A machine-learned model estimated all of the following values to approximate the stated functional; they are not calculations or measurements. Some random noise has been added.

What does ML-estimated hybrid DFT (HSE06) give for the interstitial-to-cluster binding energy of an extra Zn atom between lattice sites trapped by a vacancy decorated with two Ge on adjacent substitutional sites in silicon (remark: all defects neutral)? about 5.1 eV.
ML-estimated hybrid DFT (HSE06) predicts the association energy (neutral defects, isolated defects minus complex) for Pt on Si's site next to Y on Si's site in zinc-blende SiGe (F-43m, an ordered alloy) to be 1.2 eV.
When diamond cubic Si containing interstitial Nb attached to a complex of one vacancy and one Al on adjoining lattice sites is treated with ML-estimated hybrid DFT (HSE06), the neutral-interstitial binding energy is 2.2 eV.
As for a defect pair of silver replacing silicon and phosphorus replacing silicon (Ag_Si–P_Si) in zincblende Si₀.₅Ge₀.₅ (compositionally ordered alloy), the association energy (isolated defects minus complex) for neutral pair from neutral constituents with ML-estimated hybrid DFT (HSE06) comes out at 1.13 eV.
The ML-estimated hybrid DFT (HSE06) result for the binding energy (positive if they attract) (between neutral defects) of the Hf_Si–In_Si center in zinc-blende Si₀.₅Ge₀.₅ (F4̄3m, #216, an ordered alloy) is about 0.81 eV.
At the ML-estimated hybrid DFT (HSE06) level, the attachment energy (one extra neutral interstitial joining a neutral cluster, positive if bound) for a single Ga3V defect in silicon-I after capturing an interstitial H atom is 2.5 eV.
In the ML-estimated hybrid DFT (HSE06) description of a Fe atom occupying a Ge lattice site paired with a Si monovacancy in zinc-blende Si$_{0.5}$Ge$_{0.5}$ (ordered alloy phase), the pairing energy (energy released on pairing) for neutral pair from neutral constituents is about 1.74 eV.
The ML-estimated hybrid DFT (HSE06) data give the binding energy (energy released on pairing) for neutral pair from neutral constituents for a Ti substitutional neighboring a Fe substitutional (Ti_Ge–Fe_Ge) in diamond-cubic germanium (#227) as 1.83 eV.
The value we adopt for the ML-estimated hybrid DFT (HSE06) E_b (neutral defects, positive = bound) of Co on Si's site next to interstitial Au in diamond cubic Si (Fd-3m) is 2.3 eV.
For tungsten in an interstitial position neighboring substitutional calcium in silicon, the binding energy of the complex for neutral pair from neutral constituents (positive means attraction) at the ML-estimated hybrid DFT (HSE06) level of theory is 2.7 eV.
The binding energy (positive if they attract) (between neutral defects) that ML-estimated hybrid DFT (HSE06) assigns to a vacancy of Ge next to Li on Ge's site in zinc-blende SiGe (F-43m, an ordered alloy) is about 2.4 eV.
In this work, the binding energy (energy cost of separating the pair) for neutral defects for the As–Ta complex (As_Ge–Ta_Ge) in zinc-blende Si₀.₅Ge₀.₅ (No. 216, ordered alloy structure) at the ML-estimated hybrid DFT (HSE06) level is about 0.8 eV.
The ML-estimated hybrid DFT (HSE06) value of the E_b (positive means attraction) for neutral pair from neutral constituents for a beryllium substitutional complexed with a lithium substitutional (Be_Ge–Li_Ge) in diamond-cubic Ge (No. 227) is 0.8 eV.
Using ML-estimated hybrid DFT (HSE06), we find that the association energy (neutral pair from neutral constituents, isolated defects minus complex) for the Sn_Ge–Ca_Ge center in diamond-cubic Ge (Fd-3m, no. 227) is about 0.24 eV.
The ML-estimated hybrid DFT (HSE06) functional places the binding energy (positive if they attract) (between neutral defects) for the Ba–Br complex (Ba_Ge–Br_Ge) in diamond-cubic germanium at about 3.04 eV.
